Ti$_{14}$In$_{2}$As$_{2}$PdC$_{8}$ (space group P-6m2, hexagonal) | ML-r2SCAN meta-GGA | predicted E$_{g}$ 0.00 eV
Ge$_{0.65625}$Si$_{0.34375}$/In$_{0.6875}$Al$_{0.125}$Ga$_{0.1875}$P heterojunction on a (001) GaAs substrate | ML-HSE06 + SOC (remark: this method failed a lab check) | valence band offset of Si$_{0.34375}$Ge$_{0.65625}$ with respect to In$_{0.6875}$Al$_{0.125}$Ga$_{0.1875}$P 0.74 eV
KAgTiTe3 (space group P21/m), neutral Ag vacancy, Ag-rich | ML-r2SCAN+rVV10 | energy of formation 0.34 eV
TlTa$_{3}$O$_{6}$(TeO$_{3}$)$_{2}$ (space group P-3m1, trigonal) | ML-r2SCAN meta-GGA | hole effective mass 3.3 m0
BaPa$_{2}$N$_{4}$ (space group P-1, triclinic) | ML-r2SCAN meta-GGA | E$_{form}$ -1.72 eV/atom
Ba$_{3}$V$_{2}$S$_{8}$(110) (space group C2/c, monoclinic), from the bulk band edges | ML-HSE06 hybrid DFT | ionisation energy 5.92 eV
LiCuSnO4 (space group C2/m) | ML-r2SCAN meta-GGA | average electron effective mass 3.7 m0
TeO$_{2}$ (space group Pbca, orthorhombic), substitutional nitrogen on the tellurium site (N$_{\mathrm{Te}}$) | ML-r2SCAN+rVV10 with HSE06 band edges (remark: further charges may be stable) | acceptor ionization energy (0/-) 1.12 eV
GaSb$_{0.0625}$As$_{0.9375}$/Al$_{0.25}$In$_{0.75}$P heterojunction on a (110) AlAs$_{0.6875}$Sb$_{0.3125}$ substrate | ML-HSE06 + SOC (remark: this method failed a lab check) | valence band offset of GaAs$_{0.9375}$Sb$_{0.0625}$ with respect to In$_{0.75}$Al$_{0.25}$P 0.71 eV
triclinic BiNbO$_{4}$ | ML-HSE06 hybrid DFT | ε(0) 46.9
β-Al1.5In0.25Ga0.25O3/β-AlIn0.25Ga0.75O3 on β-In0.5Ga1.5O3(−201) | an ML model of a dielectric-dependent hybrid + SOC (remark: this method failed a lab check) | conduction band offset of β-AlIn$_{0.25}$Ga$_{0.75}$O$_{3}$ with respect to β-Al$_{1.5}$In$_{0.25}$Ga$_{0.25}$O$_{3}$ -0.35 eV
1:2 ordered perovskite Ba$_{3}$MgTa$_{2}$O$_{9}$, substitutional lithium on the magnesium site (Li$_{\mathrm{Mg}}$) | ML-r2SCAN with HSE06 band edges (remark: further charges may be stable) | acceptor ionization energy (0/-) 0.73 eV